A fitted model's guesses for real and hypothetical materials (not simulated directly):

Q: What does ML-DFT (r2SCAN) give for La3B2N5 in P21/c?
A: The hole effective mass is 1.73 m0.

Q: What does ML-r2SCAN+rVV10 give for Hg4Ga2Te6IBr in Cm?
A: The hole effective mass is 0.57 m0.

Q: What does ML-DFT (r2SCAN) give for Y8Te4SN4O in C2/c?
A: The hole effective mass is 0.56 m0.

Task: estimate the ML-r2SCAN+rVV10 result for Sc3GaO6 in Cm.
Answer: hole effective mass 2.52 m0

Q: What does ML-r2SCAN+rVV10 give for the rubidium lithium thorium chloride RbLiThCl6 in P-31c?
A: The hole effective mass is 14.7 m0.

Task: estimate the ML-HSE06 with spin-orbit coupling where it matters, averaged at 300 K, over all directions result for Cu2BeSiTeSe3 in Pc (carriers: holes).
Answer: direction-averaged hole mass from HSE06 0.53 m0

Task: estimate the ML-r2SCAN+U result for the cobalt zirconium tantalum oxide CoZrTaO6 in P42nm.
Answer: hole effective mass 3.7 m0

Q: What does ML-DFT (r2SCAN) give for Sr3Fe4Co2S12O36 in P-1?
A: The hole effective mass is 24.9 m0.